Machine-learning estimates, not calculations

Crystal & Method & Remark & Separation work [J m-2] \\
\hline
film of MgCu2-type ScNi$_{2}$(100) on body-centered cubic W(110) & ML-predicted r2SCAN+rVV10 & - & 4.3 \\
film of orthorhombic CuSe$_{2}$(101) on face-centered cubic Rh(100) & ML-predicted r2SCAN+rVV10 & - & 2.7 \\
film of body-centered cubic Nb(100) on cubic InAs(100) & ML-predicted r2SCAN+rVV10 & this method failed a lab check: work of separation & 3.1 \\
P63/mmc Mg(0001) on Fm-3m Rb2S(111) & ML-predicted r2SCAN+rVV10 & this method failed a lab check: work of separation & 0.2 \\
film of tetragonal Zr$_{5}$Te$_{4}$(100) on cubic ScPd$_{3}$(110) & ML-predicted r2SCAN+rVV10 & - & 2 \\
film of cubic SrS(100) on SiC(110) (F-43m) & ML-predicted r2SCAN+rVV10 & - & 0.7 \\
Fm-3m Cu(100) on I4/mmm Rb2HgO2(001) & ML-predicted r2SCAN+rVV10 & this method failed a lab check: work of separation & 0.3 \\
film of cubic Pd$_{3}$Sn(100) on tetragonal TaP(001) & ML-predicted r2SCAN+rVV10 & - & 4.7 \\